Q: What does ML-DFT (r2SCAN) give for CScSiY (001) (#113)?
A: The surface energy σ is 1.22 J/m^2.

Task: estimate the ML-DFT (r2SCAN) result for In2O4Zn (#74) (remark: without LO-TO splitting).
Answer: highest optical phonon frequency at Γ 631 1/cm

Task: estimate the ML-BEEF-vdW, on RPBE's structures result for AsOTa2 (0001) (#194).
Answer: ΔE_ads of C* (DFT, BEEF-vdW) 1.78 eV

Q: What does ML-DFT (r2SCAN) give for C7PS16Ta16 (#166)?
A: The Drude plasma frequency is 2.76 eV.